Machine-learning estimates, not calculations

compound  theory  remark  work of separation [J m⁻²]
Nb(100)/Li2CeP2(10-11) junction  ML-predicted r2SCAN+rVV10  this method failed a lab check: work of separation  3.03
ScPd3(100)/ZnSiAs2(100) junction  ML-predicted r2SCAN+rVV10  this method failed a lab check: work of separation  2.15
Fm-3m Cs2PtCl6(110) on Pbcn Rh2O3(001)  ML-predicted r2SCAN+rVV10  -  0.67
YGa2(0001)/GaAs(111)B junction  ML-predicted r2SCAN+rVV10  this method failed a lab check: work of separation  3.11
K2SO4(100)/GaSe(0001) (P63/mmc) junction  ML-predicted r2SCAN+rVV10  -  0.15
Pm-3m ScPt(111) on Fm-3m ZrO2(111)  ML-predicted r2SCAN+rVV10  this method failed a lab check: work of separation  1.42
ZrGeO4(001)/MgI2(0001) junction  ML-predicted r2SCAN+rVV10  -  0.32
Ta5B6(010)/PbSe(110) junction  ML-predicted r2SCAN+rVV10  this method failed a lab check: work of separation  1.5
SrSn(111)/SrGd2O4(100) junction  ML-predicted r2SCAN+rVV10  this method failed a lab check: work of separation  0.75
film of Li(110) on Si-terminated Mo3Si(110)  ML-predicted r2SCAN+rVV10  this method has passed no lab check, and failed one on pairs that react  2.2
YNi2(100)/Si2CN4(100) junction  ML-predicted r2SCAN+rVV10  this method failed a lab check: work of separation  2.05
NbSe3(10-1)/CaF2(111) junction  ML-predicted r2SCAN+rVV10  this method failed a lab check: work of separation  0.24
hexagonal Co(10-10)/BaCu2Se2(101) junction  ML-predicted r2SCAN+rVV10  this method failed a lab check: work of separation  1.92
film of Pt3Sn(111) on Al-terminated Ti3AlC2(0001)  ML-predicted r2SCAN+rVV10  this method has passed no lab check, and failed one on pairs that react  3.75
Pnma HfSi(110) on P-6m2 MoP(10-10)  ML-predicted r2SCAN+rVV10  -  2.55
TaSe3(001)/MoGe2(001) junction  ML-predicted r2SCAN+rVV10  -  1.67